Estimates for ideal, clean interfaces

Li (110)/MoB (112) (α-MoB structure)
functional: ML-r²SCAN+rVV10
remark: this method has passed no lab check, and failed one on pairs that react
interface separation energy: 2.39 J/m^2